Estimates for ideal, clean interfaces

Formula	Functional	Remark	Work of separation W_sep [J/m^2]
Nb3B4(001) (Immm)/KNdS2(0001) (R-3m) interface	ML-predicted r2SCAN+rVV10	this method failed a lab check: work of separation	0.4
YSi2(10-10) (P6/mmm)/BiI3(01-12) (R-3) interface	ML-predicted r2SCAN+rVV10	this method failed a lab check: work of separation	0.5
NdGa2(0001) (P6/mmm)/Rb2PtS2(011) (Immm) interface	ML-predicted r2SCAN+rVV10	this method failed a lab check: work of separation	1
Fm-3m Ag(100) on P63/mmc MgMoN2(0001)	ML-predicted r2SCAN+rVV10	this method failed a lab check: work of separation	1.8
CuZn(110)/Hf-terminated aluminium diboride-type HfB2(0001) stack	ML-predicted r2SCAN+rVV10	this method has passed no lab check, and failed one on pairs that react	3.8
Pm-3m SrMg(110) on P42/nmc HfO2(100)	ML-predicted r2SCAN+rVV10	this method failed a lab check: work of separation	1.2
Pd2Si(11-21) (P-62m)/PbBr2(001) (Pnma) interface	ML-predicted r2SCAN+rVV10	this method failed a lab check: work of separation	0.6
Zr5Al3C(0001) (P63/mcm)/CdSe(0001)A (P63mc) interface	ML-predicted r2SCAN+rVV10	this method failed a lab check: work of separation	2